Zn2MoTi3 [No. 123] | ML-r²SCAN | ε2^inter(3 eV) 18
Ti2Ga2Sn [Cmmm] | ML-r²SCAN | ε2^inter(3 eV) 17
InNi2Sn2 [No. 71] | ML-r²SCAN | ε2^inter(3 eV) 15
Al4ZnPt3Ca2 [No. 115] | ML-r²SCAN | ε2^inter(3 eV) 5.0
HgNi14La2Sb2As3 [No. 3] | ML-r²SCAN | ε2^inter(3 eV) 10
Sr10SiAg8Ge [No. 166] | ML-r²SCAN | ε2^inter(3 eV) 6.3
RhPt2Si3 [No. 69] | ML-r²SCAN | ε2^inter(3 eV) 14
Si5Ni4Pd [No. 123] | ML-r²SCAN | ε2^inter(3 eV) 14